Estimates, from a fitted model

For each compound: ML-estimated mean atomic volume [Å³]; ML-estimated room-temperature thermal conductivity [W/(m K)]; ML-estimated highest zone-centre phonon frequency [wavenumbers]
Tm$_{4}$InCo$_{2}$Ge$_{4}$, 19.11, 2.96, 274
ErSi$_{2}$Cl$_{11}$, 28.9, 0.88, 592
Cs$_{3}$Zr$_{2}$FeAs$_{5}$S$_{19}$, 26.9, 0.96, 468
Rb$_{2}$As$_{2}$H$_{2}$O$_{7}$, 15.40, 1.26, 1802
BaH$_{7}$C$_{2}$IO$_{8}$, 12.20, 1.06, 3547
DyZn$_{2}$O$_{5}$, 12.14, 3.42, 767
Ba$_{2}$BeAs$_{2}$, 28.7, 1.36, 514
YPtSi$_{3}$ (I4mm), 17.25, 20.6, 409